{"compound": "Nb2PdAl3", "space_group": "P63/mmc, No. 194", "system": "(20-21) slab", "method": "an ML model of the study of adsorption in HSE06 (starting from r2SCAN's structures)", "hybrid-DFT (HSE06) adsorption energy for *Cl [eV]": -2.1}
{"compound": "monolayer SnS contacted by Hf(10-10)", "method": "ML-r2SCAN+rVV10", "ideal work of separation (unrelaxed) [J/m²]": 4.7}
{"compound": "Hf6VPb", "space_group": "Amm2, No. 38", "method": "ML-DFT (r2SCAN)", "predicted bandgap [eV]": 0.0}
{"compound": "Pd4AgAs", "space_group": "P63mc", "method": "ML-DFT (r2SCAN)", "bare plasma frequency ωpl [eV]": 3.8}
{"compound": "Na2AgP", "space_group": "Cmcm, No. 63", "method": "ML-hybrid DFT (HSE06)", "clamped-ion dielectric permittivity ε(∞)": 8}
{"compound": "LaPd6Cu", "space_group": "P4/mmm, No. 123", "method": "ML-DFT (r2SCAN)", "E_f [eV/atom]": -0.4}
{"compound": "amorphous Sb48As14Se38", "method": "ML-r2SCAN+rVV10", "remark": "a learned potential made the glass", "elastic modulus [GPa]": 24}
{"compound": "half-Heusler URhSb", "system": "neutral Rh monovacancy (VRh), Rh-rich growth conditions", "method": "ML-DFT (r2SCAN)", "formation energy [eV]": 1.9}
{"compound": "amorphous Sn-Ta-Zn-O (cation ratio Sn:Ta:Zn = 38:31:31)", "method": "ML-r2SCAN+rVV10", "remark": "a learned potential made the glass", "formation energy [eV/atom]": -2.2}
{"compound": "Ba2Sr2As2O", "space_group": "I4/mmm, No. 139", "system": "at a temperature of 300 K", "method": "ML-r2SCAN+rVV10", "κL (isotopically pure) [W/m·K]": 2.2}
{"compound": "CaHf2N3", "space_group": "R-3", "method": "ML-DFT (r2SCAN)", "electron-phonon resistivity at 300 K [μΩ·cm]": 22}
{"compound": "Sr2In2O5", "space_group": "C2/m", "system": "interstitial H", "method": "ML-hybrid DFT (HSE06)", "remark": "further charges may be stable", "(+1/0) level relative to the valence band maximum [eV]": 3.0}
{"compound": "amorphous Lu-Ta-Hf-O (cation ratio Lu:Ta:Hf = 59:30:11)", "method": "ML-r2SCAN+rVV10", "remark": "a learned potential made the glass", "elastic modulus [GPa]": 119}
{"compound": "Fe4Rh", "space_group": "I4/m, No. 87", "system": "(120) slab", "method": "ML-DFT (r2SCAN)", "E_vac − EF [eV]": 4.1}
{"compound": "Al with Hg in solid solution (750 K)", "method": "ML-DFT (r2SCAN)", "Gibbs free energy of grain boundary segregation [eV]": -0.4}
{"compound": "SrZnAl2S5", "space_group": "Pna21, No. 33", "system": "neutral S monovacancy (VS), S-rich growth conditions", "method": "ML-r2SCAN+rVV10", "formation energy [eV]": 3.4}
{"compound": "InTeZnP", "space_group": "Pmm2, No. 25", "method": "ML-r2SCAN+rVV10", "predicted bandgap [eV]": 0.9}
{"compound": "Pd4Ag3Fe", "space_group": "Amm2, No. 38", "method": "ML-DFT (r2SCAN)", "E_f [eV/atom]": -0.1}
{"compound": "amorphous Ta21.2Te9.5O63.7N5.5", "method": "ML-DFT (r2SCAN)", "remark": "a learned potential made the glass", "formation energy [eV/atom]": -2.3}
{"compound": "monolayer WS2 on NbN(100)", "method": "ML-r2SCAN+rVV10", "ideal work of separation (unrelaxed) [J/m²]": 1.0}
{"compound": "Co2B7", "space_group": "Pbam", "system": "(010) surface", "method": "ML-DFT (r2SCAN)", "r2SCAN-calculated hydrogen adsorption energy ΔE_H [eV]": -1.0}
{"compound": "NiMo2O7", "space_group": "P-1", "method": "ML-DFT (r2SCAN)", "E_f [eV/atom]": -1.9}
{"compound": "VNiCuZn", "space_group": "P4mm, No. 99", "system": "vanadium–nickel anti-site defect pair, charge: 0", "method": "ML-DFT (r2SCAN)", "site-exchange energy for two neighboring atoms [eV]": 0.7}
{"compound": "MgZr3Cu4Au8", "space_group": "Imma, No. 74", "system": "(101) slab", "method": "ML-DFT (r2SCAN)", "specific surface energy [J/m²]": 1.3}
{"compound": "Zr", "space_group": "P63/mmc, No. 194", "system": "dilute limit of Ag doping", "method": "ML-DFT (r2SCAN)", "solution enthalpy referenced to the pure solute element [eV]": 0.3}
{"compound": "In2SiS", "space_group": "R-3m", "system": "(10-17) surface", "method": "ML-DFT (r2SCAN)", "specific surface energy [J/m²]": 0.4}
{"compound": "La2AlPd4Ge3", "space_group": "P-4m2, No. 115", "method": "ML-DFT (r2SCAN)", "E_f [eV/atom]": -0.9}
{"compound": "amorphous iron-tantalum-phosphorus (73 at.% Fe, 5 at.% Ta and 22 at.% P)", "method": "ML-DFT (r2SCAN)", "remark": "a learned potential made the glass; the modulus is about 15% above a fully relaxed glass's", "elastic modulus [GPa]": 152}
{"compound": "Sc2BeZn3Ga3Rh", "space_group": "Pmmm, No. 47", "method": "ML-DFT (r2SCAN)", "bare plasma frequency ωpl [eV]": 4.5}
{"compound": "K2ZrSi3O9", "space_group": "P63/m", "system": "N on Si's site", "method": "ML-r2SCAN with HSE06 band edges", "remark": "further charges may be stable", "(+1/0) level relative to the valence band maximum [eV]": 2.0}
{"compound": "TiSi2(010) [Cmcm]/YF3(010) [Pnma] contact, fit 2", "method": "ML-r2SCAN+rVV10 with HSE06 band edges", "remark": "this method failed a lab check", "n-type Schottky barrier height [eV]": 2.7}
{"compound": "MnSc2Se4", "space_group": "Pnma", "system": "(201) surface", "method": "an ML model of the study of adsorption in HSE06 (starting from r2SCAN+rVV10's structures)", "hybrid-DFT (HSE06) adsorption energy for *O [eV]": 0.5}